ML-r2SCAN+rVV10 gives ZnPbB₂O₅ (C2) a hole mass of 2.43 m_e.